Estimates, from a fitted model

For each compound: ML-estimated volume per atom [Å³]; ML-estimated thermal conductivity λ [W/m·K]; ML-estimated incompressibility [gigapascals]
Nb2Rb3Se11 | 30.3 0.75 17
P21/c K2Cu5H8F8O6 | 10.76 1.96 42
TbMn4Ni3O12 | 9.75 3.54 200
TaLa3K3OF15 | 15.17 1.36 55
Eu3As2O6 | 16.28 2.26 71
Zn4Ho8Sr5O21 | 13.37 1.99 130
Ni0.98Mn0.02H8C2Se2N4Cl2 | 13.15 1.82 17
KSrCu2B2O6F | 12.73 2.48 68
TiNa2Si6O15 | 12.57 2.53 77
Hf0.57Ti0.43N | 10.81 41.1 270
ReSiH6N3O4 | 10.08 2.64 27
Ba2SnSi2MgO7 | 15.92 1.58 78
Sc2Li2Sr3S2O5 | 15.46 2.98 80
InH7I3N2C2 | 18.00 1.18 11
Tb1.92Lu0.08SO2 | 16.69 6.5 120
BaZn2Bi2 | 29.6 1.48 43
Zn2TeI2S3 | 28.7 1.15 23
Na5InS4 | 23.5 2.08 29
Re3Cs2Sb3H3S4O6 | 20.4 1.07 23
Sr3Nb0.4Sb1.6HO9 (No. 194) | 13.21 1.85 110
Rb2H10C5S2N4 | 12.90 1.54 12
Na2AgP | 21.9 1.54 32
Li3Pr2KTe5 | 30.4 0.91 27
CGe2 | 14.89 70 140